Approximate values from a learned model (not simulated directly)

[ML-r2SCAN+rVV10 with HSE06 band edges] Sb(0001)–PdSe2 monolayer interface (remark: this method failed a lab check): φBn = 0.77 eV
[ML-DFT (r2SCAN)] interface between ErAs and AlGaN2(000-1): interfacial energy σ = 1.62 J m⁻²
[an ML model of a dielectric-dependent hybrid+SOC] interface of BaZrxSn1−xO3 (x = 0.5) with BaZrxSn1−xO3 (x = 0.75) on a (001) SrTiO3 substrate (remark: this method failed a lab check): conduction band offset (BaZr0.75Sn0.25O3 relative to BaZr0.5Sn0.5O3) = -0.89 eV
[ML-hybrid DFT (HSE06)] LaCuSeS [P21/c], (100) surface, from the bulk band edges: IP = 5.39 eV
[ML-DFT (r2SCAN)] orthorhombic V12FeZn3 [Pmmm, No. 47]: E_form = -0.04 eV atom⁻¹
[ML-DFT (r2SCAN)] MgTiO3 [R3c], (11-20) surface: IP = 7.15 eV
[ML-DFT (r2SCAN)] Cs2USb2O9 [Pmmn]: hole mass = 3.16 m0
[ML-r2SCAN+rVV10] In(101) on Ti-ended TiB2(0001) (aluminium diboride structure) (remark: this method failed a lab check): work of separation = 3.25 J m⁻²